compound & symmetry & case & functional & remark & result \\
\hline
hexagonal CdSe(11$\bar{2}$0) covered by Ge$_{2}$ON$_{2}$(110) & - & - & ML-r²SCAN+rVV10 & this method failed a lab check & work of separation 0.76 J/m² \\
BaSi$_{2}$B$_{2}$O$_{8}$ & Pnma & for T = 300 K & ML-r2SCAN & - & isotopically pure lattice thermal conductivity 4.8 W/(m K) \\
Ag3Sn on amorphous ZrO2 & - & - & ML-r2SCAN & a learned potential made the glass & unrelaxed work of separation 0.45 J/m² \\
CuCrP2O7 & P1 & - & ML-r²SCAN+U & without LO-TO splitting & highest zone-center phonon 1167 cm-1 \\
Mg$_{3}$Zn$_{9}$Cd$_{2}$O$_{14}$ & R3 & - & ML-HSE06 & - & predicted band gap 2.61 eV \\
LuNiO2 & C2/m & (310) surface & ML-r²SCAN+U & - & ionization potential 4.27 eV \\
Sr2GeSbTe5 & Cmc21 & - & ML-r²SCAN+rVV10 & - & formation energy -0.91 eV/atom \\
ScCoF$_{5}$ & C2/c & for T = 300 K & ML-r2SCAN & - & isotopically pure lattice thermal conductivity 3.4 W/(m K) \\
MgZrSnO$_{4}$ & I4/mmm & neutral O-site vacancy ($\mathrm{V_{O}}$), O-rich conditions & ML-r²SCAN+rVV10 & - & formation energy 5.40 eV \\
K$_{3}$La$_{2}$Hg$_{3}$Cl$_{15}$ & C2/c & - & ML-r²SCAN+rVV10 & - & predicted band gap 3.46 eV \\
melt-quenched amorphous (Al$_{2}$O$_{3}$)$_{0.508}$(La$_{2}$O$_{3}$)$_{0.158}$(HfO$_{2}$)$_{0.333}$ & - & - & ML-r²SCAN+rVV10 & a learned potential made the glass & density 5.34 g/cm³ \\
a-Fe$_{74}$B$_{14}$P$_{12}$ & - & - & ML-r2SCAN & a learned potential made the glass; the modulus is about 15% above a fully relaxed glass's & Young's modulus 163 GPa \\
In$_{0.9375}$Al$_{0.0625}$As$_{0.75}$Sb$_{0.25}$–In$_{0.5}$Al$_{0.5}$As$_{0.5}$Sb$_{0.5}$ heterointerface on a (001) GaSb substrate & - & - & ML-HSE06+SOC & this method failed a lab check & hole barrier from the first layer into the second 0.11 eV \\
Ba$_{2}$BO$_{3}$Cl & P4/nmm & - & ML-r2SCAN & - & static dielectric constant 10.7 \\
La$_{6}$Y$_{6}$Zr$_{4}$Pt$_{11}$ & I2$_{1}$3 & - & ML-r2SCAN & - & plasma frequency 1.61 eV \\
MoNiP$_{8}$ & P$\bar{3}$1c & - & ML-r2SCAN & - & plasma frequency 1.66 eV \\
Be$_{3}$Ta/SiO$_{2}$ interface & - & - & ML-r2SCAN & a learned potential made the glass; this method failed a lab check & effective work function 3.94 eV \\
Ca$_{2}$Cr$_{2}$Al & Cmc2$_{1}$ & - & ML-r2SCAN & - & plasma frequency 2.03 eV \\
hexagonal BN(0001) covered by Cu$_{2}$ZnGeSe$_{4}$(001) & - & - & ML-r²SCAN+rVV10 & this method failed a lab check & work of separation 0.36 J/m² \\
CuZn(110) coating on delafossite-type CuAlO$_{2}$(01$\bar{1}$2) & - & - & ML-r²SCAN+rVV10 & this method failed a lab check & work of separation 0.98 J/m² \\
ZnVP4O12 & C2/c & - & ML-r²SCAN+U and HSE06 & - & electronic permittivity 2.61 \\
FrSb$_{2}$O$_{2}$ & Imma & - & ML-r²SCAN+U & - & formation energy -1.20 eV/atom \\
HfMo3N6 & Pmn21 & (010) surface & ML-r2SCAN & - & surface energy 2.04 J/m2 \\
NdCu4Hg & F-43m & (110) surface & ML-RPBE & - & surface energy 1.08 J/m2 \\